Surrogate-model predictions

With ML-estimated r2SCAN+rVV10, we obtain for a Be(0001)/LaInO₃(010) stack (remark: this method failed a lab check: a work of adhesion's change between two substrates) an interfacial work of separation of 2.2 J/m².
Calculations on Cu3Au(111) on TiSi(210) (FeB structure) with ML-estimated r2SCAN+rVV10 (remark: this method has passed no lab check, and failed one on pairs that react) yield an interfacial work of separation of 2.8 J/m².
Calculations on Pm-3n V3Sb(111) on R-3m Bi2Se3(0001) with ML-estimated r2SCAN+rVV10 (remark: this method failed a lab check: work of separation) yield an interfacial work of separation of 2.4 J/m².
With ML-estimated r2SCAN+rVV10, we obtain for ScPd₃(110)/SrTl(110) an interfacial work of separation of 2.8 J/m².
Calculations on Ho(10-11)/YVO₄(100) with ML-estimated r2SCAN+rVV10 (remark: this method failed a lab check: work of separation) yield an interfacial work of separation of 2.4 J/m².
Calculations on ThNi₂(10-11)/RbLuO₂(10-14) with ML-estimated r2SCAN+rVV10 (remark: this method failed a lab check: work of separation) yield an interfacial work of separation of 1 J/m².
With ML-estimated r2SCAN+rVV10, we obtain for PrCd(110)/Pd₂Si(11-21) an interfacial work of separation of 2.6 J/m².
Calculations on a Ce(001)/Mo₂N(001) stack with ML-estimated r2SCAN+rVV10 (remark: this method has passed no lab check, and failed one on pairs that react) yield an interfacial work of separation of 3.1 J/m².
With ML-estimated r2SCAN+rVV10, we obtain for a CuAu(101)/La₂SiO₅(−101) stack (remark: this method failed a lab check: a work of adhesion's change between two substrates) an interfacial work of separation of 0.9 J/m².
With ML-estimated r2SCAN+rVV10, we obtain for PtAl(100)/Hf₃AlN(021) an interfacial work of separation of 3.5 J/m².
With ML-estimated r2SCAN+rVV10, we obtain for Fd-3m Si(110) on Fdd2 Au2O3(110) an interfacial work of separation of 4.9 J/m².
With ML-estimated r2SCAN+rVV10, we obtain for SrF₂(110)/BaCu₄S₃(011) an interfacial work of separation of 0.4 J/m².